Approximate values: calculated results with some random noise added.

Based on approximate r2SCAN, the segregation energy (from the interior of GaN) for As substituting for N at the Al0.25Ga0.75N/GaN(0001) heterointerface (0.71×10¹⁴/cm²) is estimated at -0.03 eV.
For reference, the approximate HSE06 segregation energy (from the interior of Si) for aluminum occupying the silicon site at the interface of GaP grown on (001)-oriented silicon (1.69×10¹⁴/cm²) is -1.2 eV.
Next is Ge in place of Ga or In at the interface of In0.25Ga0.75As on GaAs(001) (1.56×10¹⁴ per cm²), where approximate r2SCAN puts the segregation energy (from the interior of GaAs) at -0.05 eV.
Q: What is the approximate r2SCAN segregation energy (from the interior of AlN) for the hydrogen interstitial at the interface between AlN and the GaN(0001) substrate (2.85×10¹⁴/cm²)? A: -0.09 eV.
Result for Ge on (001) Si with Sn substitution for either Ge or Si at the interface (1.69×10¹⁴/cm²), approximate r2SCAN level, segregation energy (from the interior of Ge): 0.03 eV.
Applied to N substituting for P at the In0.5Al0.5P/In0.5Ga0.5P(001) heterointerface (0.78×10¹⁴/cm²), approximate r2SCAN gives the segregation energy (from the interior of In0.5Al0.5P) as -0.04 eV.
For a system consisting of Ge on (110) Si with B substitution for either Ge or Si at the interface (0.8×10¹⁴/cm²), the approximate r2SCAN segregation energy (from the interior of Ge) is about 0.06 eV.
Within the approximate HSE06 approximation, the segregation energy (from the interior of In0.5Ga0.5P) for Sc in place of Al, Ga or In at the interface of In0.5Al0.5P on In0.5Ga0.5P(001) (1.55×10¹⁴ per cm²) takes the value -0.02 eV.
For a substitutional Bi impurity (Ge or Si site) at the Si0.5Ge0.5-on-Si(110) interface (1.19×10¹⁴/cm²) (remark: the alloy is an ordered stand-in), the approximate HSE06 segregation energy (from the interior of Si0.5Ge0.5) is about 0.01 eV.
For carbon occupying the germanium site at the interface of GaAs grown on (110)-oriented germanium (1.46×10¹⁴/cm²), the approximate r2SCAN segregation energy (from the interior of Ge) is -0.25 eV.
Note on the In-on-Al or In-on-Ga substitutional defect at the interface of Al0.5Ga0.5As on (001) GaAs (0.78×10¹⁴/cm²): segregation energy (from the interior of GaAs) with approximate r2SCAN is -0.08 eV.
As for the B-on-Al or B-on-Ga substitutional defect at the interface of AlAs on (001) GaAs (1.56×10¹⁴/cm²), the segregation energy (from the interior of AlAs) with approximate HSE06 comes out at -0.19 eV.
